Crystal, Functional, Remark, Result
amorphous Al2O3-SiO2-Ta2O5 (molar ratio 61.7:33.3:5), ML-HSE06, a learned potential made the glass, predicted band gap including tail states 5.36 eV
Re on a GaN (10-10) substrate, ML-r²SCAN, -, interface energy E_int 2.60 J/m2